Properties predicted by machine learning for real and hypothetical materials (not simulated directly):

formula & space group & system & theory & remark & result \\
\hline
potassium lead oxide K2Pb3O4 & P1 & - & ML-r²SCAN, quasi-harmonic to first order & - & direction-averaged linear expansion coefficient αL(300 K) computed with the r2SCAN functional 18.5 10⁻⁶/K \\
TaCu2Zn intermetallic & P4/mmm & - & ML-DFT (r2SCAN) & - & elastic shear modulus 61 GPa \\
holmium iron germanide HoFe2Ge2 & I4/mmm & (112) facet & ML-DFT (r2SCAN) & - & work function Φ 4.36 eV \\
gold thallium niobium oxide AuTlNb2O8 & C2/m & - & ML-hybrid DFT (HSE06) & - & estimated E_gap 2.51 eV \\
WB2/ZnO(10-10) metal-semiconductor junction & - & - & ML-r²SCAN with HSE06 band edges & this method failed a lab check & Schottky barrier to the conduction band -0.19 eV \\
cobalt trifluoride & I4/mmm & - & ML-r²SCAN, quasi-harmonic to first order & - & direction-averaged linear expansion coefficient αL(300 K) computed with the r2SCAN functional 17.4 10⁻⁶/K \\
HfO2 with a crystalline Nb3TiC4 overlayer & - & - & ML-DFT (r2SCAN) & a learned potential made the glass & ideal work of separation with unrelaxed surfaces 1.55 J/m² \\
amorphous La76As24 oxynitride with 27% N & - & - & an ML model of a learned potential & - & specific mass 5.69 g/cm3 \\
TiGeTeSe glass (atomic ratio Ti:Ge:Te:Se = 6:59:22:13) & - & - & ML-r²SCAN+rVV10 & a learned potential made the glass & gravimetric density 5.19 g/cm3 \\
cesium ytterbium chloride CsYbCl3 & Pm-3m & - & ML-r²SCAN+rVV10 & - & electron band mass 0.37 m_0 \\
tantalum vanadium mercury carbide TaVHgC & P-3m1 & - & ML-DFT (r2SCAN) & - & estimated E_gap 0.00 eV \\
Al–Mg–O–N glass (38 at.% Al, 5.2 at.% Mg, 46 at.% O and 10.8 at.% N) & - & - & ML-r²SCAN+rVV10 & a learned potential made the glass & E 167 GPa \\
cubic MgS(100)/orthorhombic PtF4(010) interface, lattice match 3 & - & - & ML-r²SCAN+rVV10 & this method failed a lab check & work of separation (WoS) 1.64 J/m² \\
amorphous Ge15In11As9S65 & - & - & ML-DFT (r2SCAN) & a learned potential made the glass & low-frequency dielectric constant 9.3 \\
ZrO2 with a crystalline Nb3ZrN4 overlayer & - & - & ML-DFT (r2SCAN) & a learned potential made the glass & ideal work of separation with unrelaxed surfaces 2.32 J/m² \\
AcH2Br & P-3m1 & - & ML-r²SCAN+rVV10 & - & electron band mass 0.89 m_0 \\